A fitted model's guesses for possibly hypothetical materials (not simulated directly)

[ML-r2SCAN meta-GGA] Cu2MgSiS4 (I-42m): largest longitudinal d = 3.2 pC/N
[ML-r2SCAN meta-GGA] Sr2TeSe (P-4m2, no. 115): largest longitudinal d = 4.1 pC/N
[ML-r2SCAN and PBEsol+U] Li2HgSnTe4 (I-42m, no. 121): largest longitudinal d = 3.0 pC/N
[ML-r2SCAN meta-GGA] SrCaS2O8 (I-4m2, no. 119): largest longitudinal d = 1.1 pC/N
[ML-r2SCAN+rVV10 and r2SCAN] Rb2KP (F-43m): largest longitudinal d = 4.9 pC/N
[ML-r2SCAN meta-GGA] ZnInFeSeS3 (P1, no. 1): largest longitudinal d = 5.0 pC/N
[ML-r2SCAN+rVV10 and r2SCAN] Cd20Te15Se3O2 (Pmn21, no. 31): largest longitudinal d = 5.7 pC/N
[ML-r2SCAN and PBEsol+U] CrNbVSe4 (Cm, no. 8): largest longitudinal d = 3.4 pC/N
[ML-r2SCAN meta-GGA] BaCaTi2N4 (P4mm, no. 99): largest longitudinal d = 10.6 pC/N
[ML-r2SCAN+rVV10 and r2SCAN] BeGaAlTe2S2 (P1, no. 1): largest longitudinal d = 2.4 pC/N
[ML-r2SCAN meta-GGA] Na3Li10Ag2Sb3As2 (F-43m, no. 216): largest longitudinal d = 2.0 pC/N
[ML-r2SCAN+rVV10 and r2SCAN] Cu2MnCl4 (I-42m): largest longitudinal d = 9.3 pC/N